compound; space group; case; method; remark; result
tungsten sulfoselenide; P-3m1; S-on-W antisite defect, at the chemical potential limit most favorable to the defect; ML-r2SCAN+rVV10 with HSE06 band edges; further charges may be stable; E_form (E_F at midgap) 3.98 eV
silver aluminium sulfide; I-42d; Si on the Al site, at the chemical potential limit most favorable to the defect; ML-r2SCAN with HSE06 band edges; further charges may be stable; E_form (E_F at midgap) 0.51 eV
Mg2Sc2O5; P-3; Mg-on-Sc antisite defect, at the chemical potential limit most favorable to the defect; ML-r2SCAN with HSE06 band edges; further charges may be stable; E_form (E_F at midgap) -0.52 eV
PaSc2O4N; P4/mmm; Zr on Sc's site; an ML model of the study of a defect (r2SCAN, against HSE06's band edges); further charges may be stable; formation energy of the defect with the Fermi level at mid-gap, under growth conditions that favour it -0.85 eV
Al8PAs7; F-43m; P-on-Al antisite defect, at the chemical potential limit most favorable to the defect; ML-r2SCAN with HSE06 band edges; further charges may be stable; E_form (E_F at midgap) 1.92 eV
CuGaSeS; I2_12_12_1; Au on the Ga site; an ML model of the study of a defect (r2SCAN, against HSE06's band edges); further charges may be stable; formation energy of the defect with the Fermi level at mid-gap, under growth conditions that favour it 0.91 eV
BiInSe3; Pnma; Bi on In's site, in the growth that favours it most; ML-r2SCAN+rVV10 with HSE06 band edges; further charges may be stable; E_form (E_F at midgap) 0.21 eV
AgIn2AsTe2; I-4m2; Br on the Te site; an ML model of the study of a defect (r2SCAN+rVV10, against HSE06's band edges); further charges may be stable; formation energy of the defect with the Fermi level at mid-gap, under growth conditions that favour it 0.50 eV
Ca4P2O; I4/mmm; interstitial H; an ML model of the study of a defect (r2SCAN, against HSE06's band edges); further charges may be stable; formation energy of the defect with the Fermi level at mid-gap, under growth conditions that favour it 1.17 eV
stibiocolumbite (NbSbO4); -; Br on the O site; an ML model of the study of a defect (r2SCAN, against HSE06's band edges); further charges may be stable; formation energy of the defect with the Fermi level at mid-gap, under growth conditions that favour it 1.43 eV
cadmium telluride; P6_3mc; Sb on the Te site; an ML model of the study of a defect (r2SCAN+rVV10, against HSE06's band edges, with one trapped carrier's self-interaction removed); further charges may be stable; formation energy of the defect with the Fermi level at mid-gap, under growth conditions that favour it 0.59 eV
AgCuHgSiSe4; I-4; Rh on Si's site; an ML model of the study of a defect (r2SCAN, against HSE06's band edges); further charges may be stable; formation energy of the defect with the Fermi level at mid-gap, under growth conditions that favour it 1.75 eV
gadolinia; P2_1/m; interstitial O, at the chemical potential limit most favorable to the defect; ML-r2SCAN with HSE06 band edges; further charges may be stable; E_form (E_F at midgap) 0.33 eV
RbAlSiO4; Pna2_1; B on the Si site, at the chemical potential limit most favorable to the defect; ML-r2SCAN with HSE06 band edges; further charges may be stable; E_form (E_F at midgap) 0.90 eV
tricalcium aluminate; I4/mmm; N on the O site; an ML model of the study of a defect (r2SCAN, against HSE06's band edges); further charges may be stable; formation energy of the defect with the Fermi level at mid-gap, under growth conditions that favour it 1.67 eV
Ga3AlO6; R-3; Cl on the O site, at the chemical potential limit most favorable to the defect; ML-r2SCAN with HSE06 band edges; further charges may be stable; E_form (E_F at midgap) 2.05 eV